Approximate values from a learned model for possibly hypothetical materials (not calculations).

La2MnAg2GeCl12 [P-31c]
functional: ML-hybrid DFT (HSE06)
predicted band-gap energy: 4.18 eV